* tetragonal Sr$_4$P$_2$O(001)/cubic InP(100) heterojunction: ML-r2SCAN+rVV10 with HSE06 band edges valence band offset E$_v$(film) − E$_v$(substrate) 0.03 eV